AlNbO4 (P2/c), at 300 K by ML-r2SCAN → lattice thermal conductivity κ_pure of isotopically pure material 10 W/(m K)
Ba₃SnCl₈ (I4/mmm, no. 139), at 300 K by ML-r2SCAN+rVV10 → lattice thermal conductivity κ_pure of isotopically pure material 1.1 W/(m K)
Ra₂MnZrO₆ (Fm-3m, no. 225), at 300 K by ML-r2SCAN+U → lattice thermal conductivity κ_pure of isotopically pure material 9 W/(m K)
Mg₇Zr₇AlN₁₅ (P6₃22, no. 182) by ML-r2SCAN → isotopically pure average lattice thermal conductivity at room temperature (r2SCAN, BTE) 8 W/(m K)
BiF3Te4 (I-42m), at 300 K by ML-r2SCAN → lattice thermal conductivity κ_pure of isotopically pure material 0.7 W/(m K)
ordered K₀.₅Na₀.₅YZrO₄ (P-42₁m, no. 113), temperature: 300 by ML-r2SCAN → isotopically pure average lattice thermal conductivity at room temperature (r2SCAN, BTE) 4 W/(m K)
Ca₂SnO(PO₄)₂ (C2/c, no. 15), at 300 K by ML-r2SCAN → lattice thermal conductivity κ_pure of isotopically pure material 1.6 W/(m K)
NiSr2Si2O7 (Pmn21), at 300 K by ML-r2SCAN → lattice thermal conductivity κ_pure of isotopically pure material 1.8 W/(m K)